Calculated results with some random noise added

[approximate HSE06] crystalline InGaZnO4, with Ga and Zn ordered in rows, single N atom replacing O paired with the Mg-on-Zn substitution at nearest-neighbour distance: fixed-charge binding energy for Mg_Zn(0) + N_O(0) → Mg_Zn–N_O(0) = 0.19 eV
[approximate HSE06] HfZrO4 (Pc), Hf vacancy beside F on the O site, an ordered alloy (remark: the host may rearrange around F_O–v_Hf(0); F_O–v_Hf can rearrange into a lower defect; v_Hf(0) can rearrange into a lower defect; the host may rearrange around v_Hf(0); v_Hf can rearrange into a lower defect): binding energy (positive if they attract) (between neutral defects) = 4.56 eV
[approximate HSE06] ZB GaAs, Sn_Ga-V_Ga complex (remark: Sn_Ga–v_Ga can rearrange into a lower defect; v_Ga can rearrange into a lower defect): binding energy, neutral complex from neutral partners = 1.33 eV
[approximate HSE06] monoclinic HfO2, Ca replacing a Hf atom paired with a Cu interstitial: binding energy when E_F lies at the conduction band's bottom = 0.04 eV
[approximate HSE06] h-BN (P63/mmc), N on B's site next to O on N's site: binding energy in the neutral charge state = 3.62 eV
[approximate HSE06] zinc-blende GaP (F-43m), phosphorus vacancy beside a nitrogen atom occupying a phosphorus site (remark: N_P–v_P can rearrange into a lower defect; v_P can rearrange into a lower defect): neutral-state association energy = 0.89 eV
[approximate HSE06] cubic In2O3, nearest-neighbour pair of substitutional N on the O site and F substituting for O: binding energy associated with F_O(+1) + N_O(+3) → F_O–N_O(+4) = -0.7 eV
[approximate HSE06] anatase TiO2 (I41/amd), N substituting for O next to N in place of one O atom (remark: N_O–N_O(+8) has rearranged away from the named sites; N_O–N_O(+8) may not be converged; a level of N_O–N_O may be missing): complex binding energy, N_O(+4) + N_O(+4) → N_O–N_O(+8) = -0.01 eV
[approximate HSE06] low quartz (SiO2), substitutional Zr on the Si site directly beside substitutional N on the O site: binding energy of the neutral pair = -0.8 eV
[approximate HSE06] tetragonal SrTiO3, first-neighbour pair formed by one Sc atom in place of a host Ti atom and one Mg atom in place of a host Ti atom (remark: sensitive to the host's soft mode; the perfect host can distort, which the reference lacks; Mg_Ti–Sc_Ti(0) has rearranged away from the named sites; the host may rearrange around Mg_Ti–Sc_Ti(0); the host may rearrange around Mg_Ti(0)): neutral-state association energy = -0.28 eV
[approximate HSE06] 4H-SiC, Cl on C's site next to Si on C's site: defect-pair binding energy for Cl_C(0) + Si_C(0) → Cl_C–Si_C(0) = -0.11 eV
[approximate HSE06] alpha-Al2O3, C on the O sublattice and N on the O sublattice side by side: binding energy (positive if they attract) (C_O(+1) + N_O(0) → C_O–N_O(+1)) = 2.71 eV
[approximate HSE06] wurtzite GaN, complex of a B atom occupying a Ga site and a Ga vacancy (remark: B_Ga–v_Ga can rearrange into a lower defect): pair binding energy for a Fermi level at the conduction band's bottom = 0.6 eV
[approximate HSE06] zinc-blende CdTe, Na-on-Cd substitution in the first coordination shell of In at a site normally held by Cd: E_B (neutral) = 1.8 eV
[approximate HSE06] alpha-SnO (P4/nmm), Ga at a site normally held by Sn and F on the O sublattice side by side: binding energy associated with F_O(+1) + Ga_Sn(-1) → F_O–Ga_Sn(0) = 0.64 eV
[approximate HSE06] wurtzite AlN (P63mc), Mg_Al-V_Al complex (remark: Mg_Al–v_Al(+2) can rearrange into a lower defect; the host may rearrange around Mg_Al–v_Al(+2); Mg_Al–v_Al can rearrange into a lower defect; v_Al can rearrange into a lower defect): binding energy of the pair in charge state +2 = 0.51 eV
[approximate HSE06] rutile SnO2 (P42/mnm), nearest-neighbour configuration of a single Al atom replacing Sn and Al on the Sn sublattice: binding energy of the pair in charge state 0 = -0.23 eV
[approximate HSE06] silicon, Sn_Si-Na_i complex: binding energy of the pair in charge state +1 = 0.04 eV
[approximate HSE06] bulk 2H-MoS2, W occupying one Mo site immediately neighbouring H at an interstitial site: fixed-charge binding energy (q = 0) = -0.26 eV
[approximate HSE06] hexagonal La2O3 (P-3m1), interstitial H atom and Ge at a site normally held by La side by side (remark: the host may rearrange around Ge_La–H_i(-2)): complex binding energy, Ge_La(-1) + H_i(-1) → Ge_La–H_i(-2) = 0.35 eV
[approximate HSE06] ZB InP, complex of a Be atom occupying an In site and Se on the P site: binding energy with pair and constituents neutral = 1.57 eV
[approximate HSE06] cubic diamond (C), S on the C sublattice and substitutional N on the C site side by side (remark: N_C–S_C(-1) has rearranged away from the named sites): binding energy of the -1 complex = 3.45 eV
[approximate HSE06] wurtzite ZnO, Cl_O-Cl_O pair: neutral binding energy = -0.42 eV
[approximate HSE06] Ge-I, V_Ge vacancy paired with a missing Ge atom: binding energy for v_Ge(-2) + v_Ge(-1) → v_Ge–v_Ge(-3) = 1.59 eV
[approximate HSE06] monoclinic ZrO2 (P21/c), substitutional Cl on the O sublattice beside an Al atom occupying a Zr site: binding energy of the 0 complex = 1.53 eV
[approximate HSE06] In0.5Ga0.5As, with In and Ga in alternate (001) planes (the real alloy is mostly random), Te on As's site next to Te on As's site: binding energy (positive if they attract) (Te_As(+1) + Te_As(+1) → Te_As–Te_As(+2)) = -0.34 eV
[approximate HSE06] β-Ga2O3, Li at a Ga site beside Li in place of one Ga atom: binding energy for Li_Ga(-1) + Li_Ga(0) → Li_Ga–Li_Ga(-1) = 1.35 eV
[approximate HSE06] β-Si3N4 (P63/m), nearest-neighbor pair of an O interstitial and substitutional O on the N sublattice (remark: the host may rearrange around O_N(-3); some electrons of O_N(-3) may be the host's own; the host may rearrange around O_i(-2)): pair binding energy for a Fermi level at the conduction band's bottom = -0.86 eV
[approximate HSE06] hafnon, HfSiO4, nearest-neighbor pair of a V_Si vacancy and P at a Si site (remark: P_Si–v_Si(-5) has rearranged away from the named sites; P_Si–v_Si(-5) may not be converged; P_Si–v_Si can rearrange into a lower defect; some electrons of P_Si(-5) may be the host's own; P_Si(-5) may not be converged; v_Si(-4) may not be converged; v_Si can rearrange into a lower defect): binding energy at E_F = the conduction band's bottom = -2.54 eV
[approximate HSE06] 2H-WSe2 (P63/mmc), Re on W's site next to a vacancy of W (remark: the donor level of Re_W is probably too deep): binding energy associated with Re_W(+1) + v_W(-2) → Re_W–v_W(-1) = 1.08 eV
[approximate HSE06] cubic Y2O3, Hf on Y's site next to a vacancy of O: charge-conserving binding energy for Hf_Y(+1) + v_O(0) → Hf_Y–v_O(+1) = 0.11 eV